ML estimates (not first-principles results).

[ML-DD-r²SCANH with spin-orbit coupling] As3MgTaSbN9 (P3m1): estimated band gap = 1.9 eV
[ML-HSE06 hybrid DFT] MgZnNiMnTi4O12 (P1): estimated band gap = 3.3 eV
[ML-HSE06 hybrid DFT] CsBaBi (P4/nmm): estimated band gap = 1.2 eV
[ML-HSE06 hybrid DFT] GdSBr (Pmmn): estimated band gap = 3.9 eV
[ML-HSE06 hybrid DFT] CuHgSeBr (Pmma): estimated band gap = 1.8 eV
[ML-HSE06 hybrid DFT] Mn2Ni6Rh6S4O31 (R-3m): estimated band gap = 1.7 eV
[ML-HSE06 hybrid DFT] Hg2SSe (Pmmn): estimated band gap = 0.2 eV
[ML-HSE06 hybrid DFT] Co39C41 (I-4): estimated band gap = 0.0 eV
[ML-HSE06 hybrid DFT] Cr(BF4)F2 (P-4m2): estimated band gap = 5.2 eV
[ML-HSE06 hybrid DFT] Dy3Ti9Co2S12 (Pmm2) (remark: 4f levels left out): estimated band gap = 0.0 eV
[ML-HSE06 hybrid DFT] TaVO5 (P4/n): estimated band gap = 3.4 eV
[ML-HSE06 hybrid DFT] ZnRh2SiS6 (P41212): estimated band gap = 2.0 eV
[ML-HSE06 hybrid DFT] SrScLiTeSe2 (Cmcm): estimated band gap = 1.5 eV
[ML-HSE06 hybrid DFT] La2Ga3Cu6Bi9Pt4 (P-6): estimated band gap = 0.0 eV
[ML-HSE06 with spin-orbit coupling] Ge2Bi2Se5 (P-3m1): estimated band gap = 0.4 eV
[ML-HSE06 hybrid DFT] SiCd7In15Se (P1): estimated band gap = 0.0 eV
[ML-HSE06 hybrid DFT] La3Ga5O12 (R-3): estimated band gap = 5.1 eV
[ML-HSE06 hybrid DFT] CsEu2F7 (Cmmm): estimated band gap = 4.8 eV
[ML-DD-r²SCANH with spin-orbit coupling] Be2GaPN4 (Pnma): estimated band gap = 6.7 eV
[ML-HSE06 hybrid DFT] Sr4CeO6 (R-3c): estimated band gap = 4.4 eV
[ML-HSE06 hybrid DFT] PdSn(PO4)2 (C2/m): estimated band gap = 3.2 eV
[ML-HSE06+D3] BiZn2Cl7 (P21): estimated band gap = 4.7 eV
[ML-HSE06 hybrid DFT] LuTaVB14 (Pmc21): estimated band gap = 0.0 eV
[ML-HSE06 hybrid DFT] Ca5Al5As5Se3S2 (Cc): estimated band gap = 2.5 eV